README: all listed values are machine-learned estimates of what the stated method would give and should not be cited as calculations or measurements. Some random noise has been added.

Density functional theory with ML-estimated HSE06 puts the pairing energy for neutral defects (isolated defects minus complex) for a substitutional fluorine atom next to interstitial sodium (F_Si–Na_i) in diamond cubic silicon (#227) at about 2.47 eV.
The ML-estimated HSE06 value of the binding energy (positive if they attract) (between neutral defects) for a pair made of a sodium interstitial and a substitutional silver dopant (Naᵢ–Ag_Si) in diamond cubic Si (Fd3̄m, no. 227) is about 1.2 eV.
According to ML-estimated HSE06, the E_bind (neutral pair from neutral constituents, positive = bound) for F on Ge's site next to vanadium on Si's site in zinc-blende SiGe (F-43m, an ordered alloy) equals about 2.5 eV.
For Br on Ge's site next to interstitial Ru in diamond-cubic Ge (Fd-3m), the pairing energy (neutral pair from neutral constituents, > 0 is attractive) expected from ML-estimated HSE06 is 2.09 eV.
